Properties predicted by machine learning for possibly hypothetical materials (not calculations).

crystal, symmetry, system, method, remark, result
amorphous Fe62Ni14P14Sc10, -, -, ML-r2SCAN meta-GGA, a learned potential made the glass, dens. 6.73 g/cm3
Hf9Co10Sb6P6N2, No. 6, -, ML-r2SCAN meta-GGA, -, shear elastic modulus 86 GPa
CaTi4(AsO4)6, No. 148, -, ML-r2SCAN meta-GGA, -, electronic part of the relative permittivity (ε_el) 3.72
Ga3SbSeS2, No. 8, -, ML-r2SCAN+rVV10, without LO-TO splitting, ω_max(Γ) 357 cm⁻¹
Y2Zn2Hf, No. 12, -, ML-r2SCAN meta-GGA, -, unscreened plasma frequency 2.20 eV
BeSiN2, P-42c, "(110) surface, from the bulk band edges", ML-r2SCAN meta-GGA, -, valence band maximum below the vacuum level 7.16 eV
Ba4Sr4Zr5ZnPbO20, R-3m, (01-15) surface, ML-r2SCAN meta-GGA, -, surface energy γ 1.15 J/m²
BSOF7, No. 160, -, ML-HSE06 hybrid DFT, -, electronic part of the relative permittivity (ε_el) 1.86
MnFeAl(010), No. 63, -, ML-DFT (PBEsol), -, WF 4.72 eV
Cs4Hg2BiB18AuSe19, No. 2, at 300 kelvin, ML-r2SCAN+rVV10, -, k_L (no isotope scattering) 0.40 W m-1 K-1
"amorphous La–Si–Y–O (14.6 at.% La, 13.4 at.% Si, 9.3 at.% Y and 62.7 at.% O)", -, -, ML-r2SCAN meta-GGA, a learned potential made the glass, predicted electronic gap counting tail states 4.44 eV
Li2YPuTe4, P2/m, "neutral Te vacancy, Te-rich", ML-r2SCAN+rVV10, -, formation energy 3.48 eV
AuSn on GaN(10-10), -, -, ML-r2SCAN meta-GGA, -, specific interfacial energy 1.34 J/m²
ML PtS2 on a VTe2 electrode, -, -, ML-r2SCAN+rVV10 with HSE06 band edges, this method failed a lab check, n-SBH 0.74 eV
cuprite-structured Cu2O(111)–Ca(111) interface, -, -, ML-r2SCAN+rVV10, this method failed a lab check, work of interfacial separation per unit area 2.72 J/m²
Zr2FeN, No. 194, "neutral Fe vacancy, Fe-rich limit", ML-r2SCAN meta-GGA, -, formation energy 0.69 eV
B8Au4Se21S3, No. 15, -, ML-r2SCAN meta-GGA, -, electronic part of the relative permittivity (ε_el) 7.76
WIr contact to GaP(001), -, -, ML-r2SCAN meta-GGA, -, specific interfacial energy 1.15 J/m²
In12Bi9Sb2, P6mm, -, ML-DFT (PBEsol), -, room-temperature resistivity 99 μΩ·cm
K7Na4H27Ru8(10-12), No. 194, -, ML-r2SCAN meta-GGA, -, valence band maximum below the vacuum level 2.98 eV
junction between LaxBi1−xLuO3 (x = 0.5) and LaScO3 grown on BiScO3(001), -, -, an ML model of a dielectric-dependent hybrid with spin–orbit coupling, this method failed a lab check, valence-band offset (La0.5Bi0.5LuO3 minus LaScO3) 0.93 eV
Sc3ZrN8, No. 191, -, "ML-r2SCAN, quasi-harmonic to first order", -, r²SCAN orientation-averaged coefficient of linear thermal expansion at room temperature 10.4 ppm/°C
YLuO3/LaScO3 on SrTiO3(001), -, -, an ML model of a dielectric-dependent hybrid with spin–orbit coupling, this method failed a lab check, conduction-band offset (LaScO3 minus YLuO3) -0.59 eV
Sr(NO3)2, No. 205, Li at the Sr position, ML-HSE06 hybrid DFT, further charges may be stable, E(0/1−) - E_VBM 1.17 eV
Y4InPS2, No. 10, -, ML-r2SCAN+rVV10, -, unscreened plasma frequency 2.83 eV
Ca3ScRhO6, R-3c, -, ML-r2SCANh, -, electronic part of the relative permittivity (ε_el) 4.29
"hexagonal AlN(10-10) on top of cubic SrTiO3(110), lattice match 4", -, -, ML-r2SCAN+rVV10 with HSE06 band edges, -, valence-band offset (AlN minus SrTiO3) 1.28 eV
Mg2AlHfTaO8(100), No. 5, -, ML-r2SCAN meta-GGA, -, valence band maximum below the vacuum level 6.23 eV
Cu5Ir, No. 62, "neutral Cu vacancy, Cu-rich limit", ML-r2SCAN meta-GGA, -, formation energy 0.99 eV
KNaLiTlF6, No. 4, -, ML-r2SCAN meta-GGA, without LO-TO splitting, ω_max(Γ) 507 cm⁻¹
Ba12SrCa3Ru8O36, No. 164, -, ML-GW (G0W0@r2SCAN), -, predicted E_g 2.00 eV
amorphous Si73P17Ta10 oxynitride with 71% N, -, -, ML-r2SCAN+rVV10, a learned potential made the glass, dens. 3.73 g/cm3